Rough figures, taken from calculations and perturbed at random.

If you need the energy relative to the main interface site (In site, third atomic layer of InP) for interfacial Si occupying Al or In lattice sites in the In0.5Al0.5As/InP(001) heterostructure (areal density 1.43 × 10¹⁴ cm⁻²), approximate r2SCAN gives about -0.01 eV.
The predicted band offset CBM(WTeSe) − CBM(MoTe2) for a vertical WTeSe/MoTe2 heterostructure of monolayers, using approximate r2SCAN+rVV10 with HSE06 band edges, is -0.31 eV.
For the band offset shift (In0.25Ga0.75As − GaAs) for Al in place of Ga or In at the interface of In0.25Ga0.75As on GaAs(001) (0.78×10¹⁴ per cm²), the approximate r2SCAN value is about -0.01 eV.
For diffusion of Ge-site Ga via Ge vacancies in diamond-cubic Ge (q=-2, unpaired electrons: 1) (remark: The final single points moved r2SCAN's barrier by -0.14 eV, so it depends on the k-points, or on which electronic state a run finds; At the lowest form or the saddle a carrier is only weakly bound, and spreads over much of the supercell; The program warned of excitonic_instability at the lowest form or on the highest hop, so an electronic state may not be the lowest), the E_mig for 3D diffusion at the approximate r2SCAN level of theory is about 0.56 eV.
